{"compound": "Sc3Al5O12", "space_group": "Ia-3d", "method": "ML-r²SCAN", "predicted bandgap [eV]": 4.67}
{"compound": "CdLaAgSeTe2", "space_group": "Cmcm, #63", "method": "ML-r2SCAN and r2SCAN+rVV10", "εs": 16.0}
{"compound": "junction between ZnSe1−xTex (x = 0.0625) and In0.5Al0.3125Ga0.1875P, (110) orientation, at the in-plane lattice constant of Ge", "method": "ML-HSE06 + SOC", "remark": "this method failed a lab check", "Ec(In0.5Al0.3125Ga0.1875P) - Ec(ZnSe0.9375Te0.0625) [eV]": 0.18}
{"compound": "junction between AlxGa1−xAs (x = 0.1875) and AlxGa1−xP (x = 0.25), (001) orientation, at the in-plane lattice constant of Al0.875Ga0.125As", "method": "ML-HSE06 + SOC", "remark": "this method failed a lab check", "Ec(Al0.25Ga0.75P) - Ec(Al0.1875Ga0.8125As) [eV]": -0.14}
{"compound": "junction between InxGa1−xSb (x = 0.5) and InxAl1−xAs (x = 0.6875), (001) orientation, at the in-plane lattice constant of In0.375Al0.625Sb", "method": "ML-HSE06 + SOC", "remark": "this method failed a lab check", "Ec(In0.6875Al0.3125As) - Ec(In0.5Ga0.5Sb) [eV]": -0.36}
{"compound": "Y3Au2/AlN(000-1)", "method": "ML-r²SCAN", "γ_int [J m-2]": 1.24}
{"compound": "junction between YxBi1−xInO3 (x = 0.5) and SrTiO3, (001) orientation, at the in-plane lattice constant of SrTiO3", "method": "an ML model of a dielectric-dependent hybrid + SOC", "remark": "this method failed a lab check", "Ev(Y0.5Bi0.5InO3) - Ev(SrTiO3) [eV]": 0.68}
{"compound": "YGa2 on InAlAs2(110)", "method": "ML-r²SCAN", "γ_int [J m-2]": 0.21}
{"compound": "Mg(0001)/cubic perovskite-structured KTaO3(110)", "method": "ML-r2SCAN+rVV10", "remark": "this method failed a lab check", "W_sep [J m-2]": 0.95}
{"compound": "BaIr2", "space_group": "Fd-3m, #227", "system": "(311) face", "method": "ML-r²SCAN", "work function Φ [eV]": 2.82}
{"compound": "CdZr3Se3S4", "space_group": "R-3, #148", "method": "ML-HSE06", "predicted bandgap [eV]": 1.54}
{"compound": "largely disordered Sc3V/amorphous ZrO2 gate stack, with 2 interfacial O atoms per nm²", "method": "ML-r²SCAN", "remark": "a learned potential made the glass; this method failed a lab check", "gate electrode EWF [eV]": 3.46}
{"compound": "SrHf4", "space_group": "P-1", "method": "ML-r²SCAN", "predicted bandgap [eV]": 0.00}
{"compound": "P4/nmm SnO(001) on P-421m BaSe3(001)", "method": "ML-r2SCAN+rVV10", "remark": "this method failed a lab check", "W_sep [J m-2]": 0.29}
{"compound": "HfCuSi", "space_group": "Pnma", "system": "(010) surface", "method": "an ML model of the study of adsorption in HSE06 (starting from r2SCAN's structures)", "O adsorption energy (HSE06) [eV]": -2.61}
{"compound": "crystalline TaAlN2 on amorphous HfO2", "method": "ML-r²SCAN", "remark": "a learned potential made the glass", "unrelaxed work of adhesion [J m-2]": 2.59}